We used a machine-learned model to estimate what the named method would give for every value below; these are not calculations or measurements. Some random noise has been added.

The entry for Ni(001) in contact with rutile-type RuO2(110) across an interface containing N at 1/3 monolayer coverage (remark: this method has passed no lab check, and failed one on pairs that react) records the estimated r2SCAN+rVV10 separation energy per unit area (after relaxation, impurity kept on the side that minimizes the energy) as 2.2 J/m2.
The estimated r2SCAN+rVV10 data give the relaxed film-substrate work of separation for the Ga(010)/SiC(11-20) (4H structure) stack with H at 10.3 atoms per nm² between the layers (remark: this method failed its lab check) as 1.3 J/m2.
The relaxed separation work (lower of the values for leaving the impurity on the film or on the substrate) for a layer of RuAl(110) on a substrate of β-YF3-type YF3(001) with O at a dose of 5.7e14 cm^-2 sandwiched between them (remark: this method failed a lab check: a work of adhesion's change between two substrates), according to estimated r2SCAN+rVV10, is 0.89 J/m2.
For CuZn(110) on MoB2(01-12) (rhombohedral MoB2 structure) with 3/4 ML of Mn between them (remark: this method has passed no lab check, and failed one on pairs that react), the estimated r2SCAN+rVV10 interfacial work of separation (both surfaces relaxed, impurity retained by the one that binds it more strongly) is 3.9 J/m².
Within the estimated r2SCAN+rVV10 approximation, the work of separation (relaxed, with the impurity staying on whichever surface gives the lower energy) for PtSi(111) (MnP structure) covered first with H at 12.8 atoms per nm² and then with TiN(001) (remark: this method has passed no lab check, and failed one on pairs that react) takes the value 0.3 J/m².
For the Mo(110)/LiF(001) (rock salt structure) interface with Cl at an areal density of 12.7 nm^-2 (remark: not checked against measurements), the estimated r2SCAN relaxed work of separation is about 0.2 J/m².
Note on the Mo(110)/La2SiO5(100) (X1 oxyorthosilicate structure) boundary decorated with B impurities at 7.6e14 cm⁻² (remark: not checked against measurements): relaxed interfacial work of separation with estimated r2SCAN is 1.0 J/m².
Applied to Mo(110) in contact with CrB-type NbB(010) across an interface containing 3.6e14 F atoms per square centimetre (remark: this method has passed no lab check, and failed one on pairs that react), estimated r2SCAN+rVV10 gives the relaxed work of separation (cost per unit area of detaching the film, with the impurity on the more favourable face) as about 3.42 J/m2.
Our estimated r2SCAN+rVV10 estimate of the separation energy per unit area (after relaxation, impurity kept on the side that minimizes the energy) for the TiAl(101)/CaZrO3(001) (orthorhombic perovskite structure) junction incorporating S at an areal density of 9.8 nm^-2 (remark: this method failed a lab check: a work of adhesion's change between two substrates) is 0.9 J/m².
This section concerns Au(111) bonded to Ti-ended Ti2SC(0001) (211 MAX structure) with 8.1e14 atoms/cm² of N in between (remark: not checked against measurements), whose work of separation (relaxed separated slabs minus the joined interface, per unit area, with the impurity on its preferred side) in estimated r2SCAN is 0.4 J/m².
The estimated r2SCAN+rVV10 prediction for the impurity-modified work of separation of Ba(110) deposited over B at 11.4 atoms per nm² on LaB6(111) (calcium hexaboride structure) (remark: this method has passed no lab check, and failed one on pairs that react) is about 2.1 J/m2.
For a system consisting of Fe(110)/RuSi(110) (caesium chloride structure) with Cr at 4.2 atoms per nm² between film and substrate (remark: this method has passed no lab check, and failed one on pairs that react), the estimated r2SCAN+rVV10 relaxed separation work is 4.19 J/m².
The estimated r2SCAN+rVV10 functional places the work of separation for the Ni(111)/HfSiO4(100) (zircon structure) boundary decorated with an amount of Zr equivalent to 0.20 ML (remark: this method failed a lab check: a work of adhesion's change between two substrates) at 0.79 J/m².
For reference, the estimated r2SCAN relaxed separation work (lower of the values for leaving the impurity on the film or on the substrate) for the Sn(100)/rhenium diboride-type ReB2(11-20) interface after the addition of S at 1.17 monolayer coverage (remark: not checked against measurements) is 0.1 J/m².
